# Neural-network predictions for materials that may not exist (not simulated directly)

1. Mn(IO3)2 (P2_1, no. 4): ML-HSE06 predicted band gap 3.52 eV
2. InAg4Sb2As7Se9 (P4/mmm, no. 123): ML-r2SCAN modulus of rigidity 22.7 GPa
3. In0.625Al0.1875Ga0.1875As/Zn0.5625Cd0.4375Se0.9375Te0.0625 on InP(001): ML-HSE06 + SOC (remark: this method failed a lab check) conduction band lineup (Zn0.5625Cd0.4375Se0.9375Te0.0625 measured from In0.625Al0.1875Ga0.1875As) 0.15 eV
4. Ni3Sc2O6 (C2/m, no. 12): ML-r2SCAN+U bulk modulus B 167 GPa
5. SrWO3 (Pm-3m), (100) surface: ML-r2SCAN+rVV10 surface formation energy 1.50 J m-2
6. MnZrO4 (P2_1/c, no. 14): ML-r2SCAN+U and HSE06 low-frequency dielectric constant 30.8
7. Sr3C8CaGe6Si2 (P4mm, no. 99), (0 0 1) facet: ML-r2SCAN surface formation energy 0.84 J m-2
8. GaSb0.1875As0.8125/GaP0.125As0.875 heterojunction grown on GaP(110): ML-HSE06 + SOC (remark: this method failed a lab check) conduction band lineup (GaAs0.875P0.125 measured from GaAs0.8125Sb0.1875) 0.24 eV